Learned estimates of DFT results for real and hypothetical materials (not simulated directly)

formula & space group & theory & rigidity modulus [GPa] \\
\hline
hexagonal Ni$_3$In$_2$Ga & P6/mmm, No. 191 & ML-r²SCAN & 62 \\
Tl6Ru10PtO34 & Cmmm & ML-r²SCAN & 82 \\
orthorhombic Y$_2$B$_4$C & Pbam, No. 55 & ML-r²SCAN & 142 \\
orthorhombic SrTiNbCdPtW & Ama2, No. 40 & ML-r²SCAN+rVV10 & 43.4 \\
CuNiSbO4 & Imma & ML-r²SCAN+U & 53 \\
Rh3AgLi4 & Im-3m & ML-r²SCAN+rVV10 & 42.4 \\
triclinic Tc$_3$CuAl$_4$ & P1, No. 1 & ML-r²SCAN & 84 \\
monoclinic Sc$_{14}$Al$_2$Zn$_7$Fe$_{10}$ & Pm, No. 6 & ML-r²SCAN & 40.5 \\